These calculated values have been blurred a little, so none is exact.

What does approximate hybrid DFT (HSE06) give for the pairing energy for neutral pair from neutral constituents (positive means attraction) of a C–vacancy defect pair (CAs–VAl) in aluminum arsenide (remark: C_As–v_Al(0) can rearrange into a lower defect; C_As–v_Al can rearrange into a lower defect; v_Al can rearrange into a lower defect)? -0.55 eV.
The approximate hybrid DFT (HSE06) value of the metastable charge-state transition level (0/-) under the CBM for N on O's site next to P on Si's site in HfSiO4 (I41/amd) is about -0.58 eV.
Approximate DFT (r2SCAN) | As substituting for Ge or Si at the interface between Si0.5Ge0.5 and the Ge(001) substrate (at a coverage of 0.78 × 10¹⁴ atoms cm⁻²) (remark: the alloy is an ordered stand-in) | interface segregation energy E_seg with respect to bulk Ge | about -0.09 eV
At the approximate hybrid DFT (HSE06) level, the migration barrier in all three dimensions for Br_i migration in garnet Y3Al5O12 (singly negative) (remark: In r2SCAN a form with the displaced host atom further from the guest, or the host further rearranged, lies up to 0.9 eV below the lowest compact form) is 1.56 eV.
Result for S on O's site next to Si on Hf's site in monoclinic HfO2 (P21/c) (remark: the host may rearrange around S_O–Si_Hf(+8); S_O–Si_Hf(+8) may not be converged; S_O–Si_Hf(+4) has rearranged away from the named sites; a level of S_O–Si_Hf may be missing), approximate hybrid DFT (HSE06) level, charge-state transition level (8+/4+) under the CBM: about 5.57 eV.
[approximate r2SCAN+rVV10 with HSE06 band edges] The CBO (LiAlGe − ZrO2) for ferroelectric orthorhombic ZrO2(110) covered by half-Heusler LiAlGe(110) is about -0.6 eV.
We consider a Ga–vacancy defect pair (GaAl–VO) in theta-aluminium oxide, for which the approximate hybrid DFT (HSE06) metastable donor ionization energy (+/0) is 4.3 eV.
Approximate dielectric-dependent hybrid + SOC CBO (YInO3 − K0.5Ag0.5Ta0.5Sb0.5O3) for the K0.5Ag0.5Ta0.5Sb0.5O3/YInO3 heterojunction grown on YInO3(001) (remark: this method failed a lab check: barrier for electrons): 0.35 eV.
With the approximate hybrid DFT (HSE06) functional, the pairing energy for neutral pair from neutral constituents (positive means attraction) for a C–S defect pair (CN–SN) in aluminum nitride works out to about 3.95 eV.
For In_Ge at the GaAs/Ge(110) heterointerface (at a coverage of 1.46 × 10¹⁴ atoms cm⁻²), the approximate DFT (r2SCAN) interface segregation energy E_seg with respect to bulk Ge is -0.21 eV.
Approximate r2SCAN+rVV10 with HSE06 band edges | trigonal MgO2H2(0001) covered by orthorhombic Zn2SnO4(101) [spinel (111)] | CBO (Zn2SnO4 − MgO2H2) | about -2.15 eV
[approximate dielectric-dependent hybrid + SOC] The VBO (β-Ga2O3 − β-AlGaO3) for the β-Ga2O3/β-AlGaO3 heterojunction grown on β-AlGaO3(−201) (remark: this method failed a lab check: barrier for holes) is about 0.4 eV.
Entry for a Be–O defect pair (BeAl–OAs) in aluminum arsenide: approximate DFT (r2SCAN) lowest calculated energy vs. the NN pair (charge 0, separation 4.71 Å) = about 0.75 eV.
For W-vacancy-assisted migration of W-site In in tungsten, the binding energy of the solute-vacancy pair (positive when bound) expected from approximate DFT (r2SCAN) is about 0.79 eV.
Based on approximate DFT (r2SCAN), the free energy of grain boundary segregation for Ca in the Ni matrix (T = 550 K) is estimated at -1.47 eV.
